Task: estimate the ML-r2SCAN+rVV10 result for PtAsS4 (No. 12).
Answer: transverse sound speed 2.05 km/s

Q: What does ML-DFT-r2SCAN give for Co4Ag6Ru25O10 (No. 4)?
A: The transverse sound speed is 2.93 km/s.

Task: estimate the ML-DFT-r2SCAN result for SrHgO2 (No. 152).
Answer: transverse sound speed 1.56 km/s

Q: What does ML-DFT-r2SCAN give for ScRh3Ga2 (No. 164)?
A: The transverse sound speed is 2.91 km/s.

Task: estimate the ML-DFT-r2SCAN result for Co2Sn (No. 62).
Answer: transverse sound speed 2.47 km/s

Task: estimate the ML-r2SCAN+rVV10 result for Cs4Si9P15 (No. 63).
Answer: transverse sound speed 2.46 km/s

Q: What does ML-DFT-r2SCAN give for Sr6Zn2W7N7 (No. 156)?
A: The transverse sound speed is 2.71 km/s.

Q: What does ML-DFT-r2SCAN give for Sr2PdZn2Se3 (No. 194)?
A: The transverse sound speed is 2.16 km/s.

Q: What does ML-DFT-r2SCAN give for La4Y6Mn6Ga9Cu5 (No. 147)?
A: The transverse sound speed is 2.56 km/s.

Q: What does ML-DFT-r2SCAN give for Mg2SeS4 (No. 43)?
A: The transverse sound speed is 2.86 km/s.

Task: estimate the ML-DFT-r2SCAN result for SrRhGa6 (P4/mmm).
Answer: transverse sound speed 2.24 km/s

Task: estimate the ML-DFT-r2SCAN result for Nb7Co4Ge3B7 (No. 198).
Answer: transverse sound speed 4.25 km/s